Predictions of a model fitted to DFT.

| crystal | space group | functional | mean electron mass [m_e] |
|---|---|---|---|
| MnSbF5 | C2/c | ML-r2SCAN+U | 1.36 |